At the ML model of a dielectric-dependent hybrid + spin-orbit coupling level, the K$_x$Ag$_{1-x}$NbO$_3$ (x = 0.5)–AgTa$_x$Nb$_{1-x}$O$_3$ (x = 0.25) heterointerface, coherently strained to (001)-oriented Y$_{0.5}$Bi$_{0.5}$Sc$_{0.5}$Lu$_{0.5}$O$_3$ (remark: this method failed a lab check) shows a conduction band lineup (second layer measured from the first layer) of 0.03 eV.
According to an ML model of a dielectric-dependent hybrid + spin-orbit coupling, BaZr0.5Ti0.5O3/KNbO3 on SrTiO3(001) (remark: this method failed a lab check) has a conduction band lineup (second layer measured from the first layer) of -1.21 eV.
According to an ML model of a dielectric-dependent hybrid + spin-orbit coupling, β-Al1.25In0.5Ga0.25O3/β-Al0.5In0.5GaO3 on β-Ga2O3(010) (remark: this method failed a lab check) has a conduction band lineup (second layer measured from the first layer) of -0.52 eV.
According to an ML model of a dielectric-dependent hybrid + spin-orbit coupling, the AgTaO$_3$–KNbO$_3$ heterointerface, coherently strained to (001)-oriented SrZr$_{0.25}$Ti$_{0.75}$O$_3$ (remark: this method failed a lab check) has a conduction band lineup (second layer measured from the first layer) of -0.81 eV.
According to an ML model of a dielectric-dependent hybrid + spin-orbit coupling, the LaScO$_3$–SrSn$_x$Ti$_{1-x}$O$_3$ (x = 0.5) heterointerface, coherently strained to (001)-oriented AgNbO$_3$ (remark: this method failed a lab check) has a conduction band lineup (second layer measured from the first layer) of -1.26 eV.
At the ML model of a dielectric-dependent hybrid + spin-orbit coupling level, the β-Al$_{1.5}$In$_{0.25}$Ga$_{0.25}$O$_3$–β-Al$_{1.25}$In$_{0.5}$Ga$_{0.25}$O$_3$ heterointerface, coherently strained to (010)-oriented β-Ga$_2$O$_3$ (remark: this method failed a lab check) shows a conduction band lineup (second layer measured from the first layer) of -0.57 eV.
According to an ML model of a dielectric-dependent hybrid + spin-orbit coupling, the CaHfO$_3$–AgTa$_x$Sb$_{1-x}$O$_3$ (x = 0.25) heterointerface, coherently strained to (001)-oriented LaScO$_3$ (remark: this method failed a lab check) has a conduction band lineup (second layer measured from the first layer) of -3.71 eV.
According to an ML model of a dielectric-dependent hybrid + spin-orbit coupling, K0.5Ag0.5Ta0.75Nb0.25O3/K0.5Ag0.5SbO3 on Ba0.5Pb0.5TiO3(001) (remark: this method failed a lab check) has a conduction band lineup (second layer measured from the first layer) of -1.91 eV.
According to an ML model of a dielectric-dependent hybrid + spin-orbit coupling, the K$_x$Ag$_{1-x}$NbO$_3$ (x = 0.5)–BiGa$_x$In$_{1-x}$O$_3$ (x = 0.5) heterointerface, coherently strained to (001)-oriented SrTiO$_3$ (remark: this method failed a lab check) has a conduction band lineup (second layer measured from the first layer) of 1.31 eV.
According to an ML model of a dielectric-dependent hybrid + spin-orbit coupling, SrSnO3/La0.5Y0.5ScO3 on SrTiO3(001) (remark: this method failed a lab check) has a conduction band lineup (second layer measured from the first layer) of 2.53 eV.
According to an ML model of a dielectric-dependent hybrid + spin-orbit coupling, the β-Al$_{0.25}$In$_{0.5}$Ga$_{1.25}$O$_3$–β-Al$_{1.25}$In$_{0.25}$Ga$_{0.5}$O$_3$ heterointerface, coherently strained to (−201)-oriented β-Al$_{0.25}$Ga$_{1.75}$O$_3$ (remark: this method failed a lab check) has a conduction band lineup (second layer measured from the first layer) of 0.83 eV.
According to an ML model of a dielectric-dependent hybrid + spin-orbit coupling, the SrTiO$_3$–PbHfO$_3$ heterointerface, coherently strained to (001)-oriented SrHf$_{0.5}$Ti$_{0.5}$O$_3$ (remark: this method failed a lab check) has a conduction band lineup (second layer measured from the first layer) of 0.53 eV.
At the ML model of a dielectric-dependent hybrid + spin-orbit coupling level, the PbHfO$_3$–BiScO$_3$ heterointerface, coherently strained to (001)-oriented Sr$_{0.5}$Ca$_{0.5}$ZrO$_3$ (remark: this method failed a lab check) shows a conduction band lineup (second layer measured from the first layer) of 0.20 eV.
At the ML model of a dielectric-dependent hybrid + spin-orbit coupling level, the β-Al$_{0.25}$In$_{0.5}$Ga$_{1.25}$O$_3$–β-(Al$_x$Ga$_{1-x}$)$_2$O$_3$ (x = 0.375) heterointerface, coherently strained to (001)-oriented β-Al$_{1.25}$Ga$_{0.75}$O$_3$ (remark: this method failed a lab check) shows a conduction band lineup (second layer measured from the first layer) of 1.04 eV.
At the ML model of a dielectric-dependent hybrid + spin-orbit coupling level, the SrZr$_x$Sn$_{1-x}$O$_3$ (x = 0.25)–LaSc$_x$In$_{1-x}$O$_3$ (x = 0.5) heterointerface, coherently strained to (001)-oriented Ba$_{0.5}$Pb$_{0.5}$TiO$_3$ (remark: this method failed a lab check) shows a conduction band lineup (second layer measured from the first layer) of 1.63 eV.
At the ML model of a dielectric-dependent hybrid + spin-orbit coupling level, KTaO3/La0.5Y0.5LuO3 on KTa0.75Nb0.25O3(001) (remark: this method failed a lab check) shows a conduction band lineup (second layer measured from the first layer) of 3.26 eV.